Crystal; Symmetry; Theory; Result
Pb4(BO3)2(SO4); P21/c; ML-r2SCAN0; electronic permittivity 3.7
monoclinic InSbSe; Pm, no. 6; ML-DFT (r2SCAN); electronic permittivity by r2SCAN 7.9
rhombohedral Li2RaGe2Te4; R-3m, no. 166; ML-DFT (r2SCAN); electronic permittivity 11
rhombohedral LiAsF6; R-3, no. 148; ML-DFT (r2SCAN); electronic permittivity 2.0
CaBa3O4; Cmmm; ML-r2SCANh; electronic permittivity 3.7
orthorhombic FeCuF5; Immm, no. 71; ML-HSE06, on the structure from r2SCAN+U; electronic permittivity 2.5
monoclinic Al10In5Te9As9; P2_1/m, no. 11; ML-DFT (r2SCAN); electronic permittivity by r2SCAN 8
tetragonal BaSr5C2N6Cl2; P-42_1m, no. 113; ML-DFT (r2SCAN); electronic permittivity by r2SCAN 3.6
orthorhombic GeGa2O5; Cmcm, no. 63; ML-r2SCANh; electronic permittivity 3.6
rhombohedral Be3In2S6; R3, no. 146; ML-hybrid DFT (HSE06); electronic permittivity 5.2
monoclinic SmAl3S6; P2_1/m, no. 11; ML-hybrid DFT (HSE06); electronic permittivity 6.2
triclinic Mg5HgS6; P-1, no. 2; ML-DFT (r2SCAN); electronic permittivity by r2SCAN 5.7
MgGa6Fe5Nb3O24; Cm; ML-DFT (r2SCAN); electronic permittivity 5.2
orthorhombic BeGaAlO4; Pnma, no. 62; ML-DFT (r2SCAN); electronic permittivity by r2SCAN 3.3
triclinic Ag2CdZn3In2S8; P1, no. 1; ML-hybrid DFT (HSE06); electronic permittivity 5.4
orthorhombic RbGa3Te4; Pbam, no. 55; ML-hybrid DFT (HSE06); electronic permittivity 7.4
PbYCuSe3; Cmcm; ML-hybrid DFT (HSE06); electronic permittivity 9
rhombohedral BaCa(TeO3)2; R-3, no. 148; ML-DFT (r2SCAN); electronic permittivity by r2SCAN 3.4
GeV(PO4)2; C2/m; ML-hybrid DFT (HSE06); electronic permittivity 3.1
LiO3; Imm2; ML-hybrid DFT (HSE06); electronic permittivity 2.7
triclinic BaLuCuSe3; P-1, no. 2; ML-hybrid DFT (HSE06); electronic permittivity 6.4
triclinic Cd(H2AsO3)2·H2O; P-1, no. 2; ML-hybrid DFT (HSE06); electronic permittivity 2.8
tetragonal Cd2BaZnS4; I-42m, no. 121; ML-hybrid DFT (HSE06); electronic permittivity 5.3
weberite-type Sm3NbO7; Cmcm, no. 63; ML-hybrid DFT (HSE06); electronic permittivity 4.3